monolayer GeSe on Au(110) by ML-r²SCAN+rVV10 => work of adhesion W_adh for rigid separation 1.1 J/m²
melt-quenched amorphous TiO2–SiO2 (55 mol% TiO2, 45 mol% SiO2) by ML-r²SCAN+rVV10 (remark: a learned potential made the glass) => formation energy -3.1 eV atom⁻¹
Ba2Li4Te2P4O19 [P-1] by ML-r²SCAN => electron band mass 3 mₑ
La2TiNbO3N3 [R3] by ML-r²SCAN => ion-clamped dielectric constant 8
amorphous Ti0.7Hf0.3O1.71N0.19 on monolayer MoS2 by ML-r²SCAN with hybrid band edges (remark: a learned potential made the glass; this method failed a lab check) => CBO (Ti0.7Hf0.3O1.71N0.19 relative to MoS2) 0.7 eV
amorphous SiO2/HfO2 with a dipole layer of Sc oxide (10.9×10¹⁴ cations/cm²) by ML-r²SCAN (remark: a learned potential made the glass; this method failed a lab check; the HfO2 is largely crystalline) => gate threshold voltage shift -0.12 V
KSb0.25Ta0.75O3/SrZrO3 interface, pseudomorphic on BaSn0.5Ti0.5O3(001) by an ML model of a dielectric-dependent hybrid + spin-orbit coupling (remark: this method failed a lab check) => ΔE_v (KTa0.75Sb0.25O3 relative to SrZrO3) 0.2 eV
MoCl3 (100) surface [Pm-3m] by ML-r²SCAN+U => surface energy γ 0.3 J/m²
C24H20BRb [I-42m] by ML-r²SCAN, quasi-harmonic to first order => r²SCAN orientation-averaged coefficient of linear thermal expansion at room temperature 26 ppm/K
La2Hf2O7 [Fd-3m] by ML-r²SCAN (remark: without LO-TO splitting) => highest Γ-point phonon frequency 750 cm-1
Ti4C3O [Cmmm] by ML-r²SCAN => shear elastic modulus 191 GPa
monolayer SnO supported on Au(111) by ML-r²SCAN+rVV10 with HSE06 band edges (remark: this method failed a lab check) => electron barrier height 1.5 eV
Ag3Ga2P3 (001) surface [P1] by ML-r²SCAN+rVV10 => work function Φ 4.8 eV
Fe [Fd-3m], dilute Sn solute by ML-r²SCAN => enthalpy of solution from the pure element 0.9 eV
Nb3BeC [Cmcm] by ML-r²SCAN => intrinsic resistivity at 300 K 45 μΩ·cm
Ru [P63/mmc], Pt as a dilute alloying solute by ML-r²SCAN => enthalpy of solution from the pure element 0.1 eV
TiNb2Mo3 [Cmmm] by ML-r²SCAN => shear elastic modulus 43 GPa
Pb4ZrTi3O12 [I4mm], Al on Ti's site by ML-r²SCAN with HSE06 band edges (remark: further charges may be stable) => charge-state transition level (-/0) referenced to the VBM 0.2 eV
Cu6Ti3O10S2 [P21/c] by ML-r²SCAN => predicted electronic band gap 0.4 eV
Zn(0001) coating on LaInO3(100) by ML-r²SCAN+rVV10 with HSE06 band edges => electron barrier height 1.3 eV
LaV4Ga2 (201) surface [Cmmm] by ML-r²SCAN => surface energy γ 1.7 J/m²
Sr2CdGeTe2Se2 [C2], point defect V_Te (q = 0), tellurium chemical potential at its upper limit by ML-r²SCAN => E_f 2.3 eV
HfRh3 [P63/mmc], point defect V_Hf (q = 0), hafnium chemical potential at its upper limit by ML-r²SCAN => E_f 5.6 eV
HfZrGeWO8 (112) surface [I41/amd] by ML-r²SCAN => ionization energy 5.9 eV
Cu3VTe4 [P-43m], point defect F_Te, in the growth limit that most favours this defect by ML-r²SCAN+rVV10 with HSE06 band edges (remark: further charges may be stable) => formation energy with the Fermi level at midgap 2.2 eV
β-Ga1.5In0.5O3/β-In0.5Al1.5O3 interface, pseudomorphic on β-Al0.5In0.5GaO3(010) by an ML model of a dielectric-dependent hybrid + spin-orbit coupling (remark: this method failed a lab check) => ΔE_v (β-In0.5Ga1.5O3 relative to β-Al1.5In0.5O3) 0.3 eV
Ba5InI4 [I4/m] by ML-r²SCAN+rVV10 => shear elastic modulus 11 GPa
melt-quenched amorphous Ga11As22Te8S59 (at.%) by an ML model of a learned potential => mass density 3.3 g/cm^3
Fm-3m PbS(100) on P-421m AgYTe2(100), fit 2 by ML-r²SCAN+rVV10 (remark: this method failed a lab check) => ideal work of separation 0.2 J/m²
AuGa2/GaN(000-1) by ML-r²SCAN => interface energy per unit area 1.3 J/m²
Sc2MoIr (110) surface [Fm-3m] by an ML model of the study of adsorption in HSE06 (starting from r²SCAN's structures) => energy of hydrogen adsorption with the Heyd–Scuseria–Ernzerhof (HSE06) functional -1.3 eV
melt-quenched amorphous Ge17Si47Se36 (at.%) by ML-r²SCAN (remark: a learned potential made the glass) => static dielectric constant ε_0 12